Surrogate-model predictions

ML-r2SCAN+rVV10 predicts that RbAlF4 (100) [P4/mbm] with a SiC (111)B [F-43m] overlayer has a W_sep of 0.95 J m-2.
ML-r2SCAN+rVV10 gives TiAl (110) [P4/mmm] with a Ru (10-10) [P6_3/mmc] overlayer a W_sep of 5.07 J m-2.
ML-r2SCAN+rVV10 predicts that I-42d AgInSe2(101) on Cmc21 Ag2GeS3(110) has a W_sep of 0.45 J m-2.
ML-r2SCAN+rVV10 gives Pmmn Cu3Al(001) on P63mc AlN(10-10) (remark: this method failed a lab check: work of separation) a W_sep of 2.26 J m-2.
ML-r2SCAN+rVV10 gives OsAl2 (001) [I4/mmm] with a GeTe (100) [Fm-3m] overlayer a W_sep of 1.36 J m-2.
ML-r2SCAN+rVV10 predicts that LuIr2 (100) [Fd-3m] with a Pd (100) [Fm-3m] overlayer has a W_sep of 4.36 J m-2.
ML-r2SCAN+rVV10 gives Li (110) [Im-3m] with a Pd2Si (10-10) [P-62m] overlayer a W_sep of 2.35 J m-2.
ML-r2SCAN+rVV10 gives BeS (110) [F-43m] with a V3S (101) [I-42m] overlayer (remark: this method failed a lab check: work of separation) a W_sep of 1.4 J m-2.
ML-r2SCAN+rVV10 gives GaN (11-20) [P6_3mc] with an YbIn (110) [Pm-3m] overlayer (remark: this method failed a lab check: work of separation) a W_sep of 1.7 J m-2.
ML-r2SCAN+rVV10 gives Sc (0001) bonded to YB2 (10−11) (remark: this method has passed no lab check, and failed one on pairs that react) a W_sep of 2.73 J m-2.
ML-r2SCAN+rVV10 predicts that MgSiAs2 (100) [I-42d] with a CdP2 (110) [Pna2_1] overlayer has a W_sep of 1.3 J m-2.
ML-r2SCAN+rVV10 predicts that RuP2 (010) [Pnnm] with a GeSe (100) [Pnma] overlayer has a W_sep of 0.77 J m-2.
ML-r2SCAN+rVV10 predicts that R-3 Pd20Te7(11-20) on R-3m YOF(0001) (remark: this method failed a lab check: work of separation) has a W_sep of 0.38 J m-2.
ML-r2SCAN+rVV10 gives F-43m CdTe(111)B on P-3m1 CaMg2N2(0001) a W_sep of 0.8 J m-2.
ML-r2SCAN+rVV10 gives P42/mnm RuO2(110) on P4/mmm MnPt(001) a W_sep of 3.71 J m-2.
ML-r2SCAN+rVV10 predicts that TiW (110) [Fd-3m] [bcc (110)] with a VN (100) [Fm-3m] overlayer has a W_sep of 3.81 J m-2.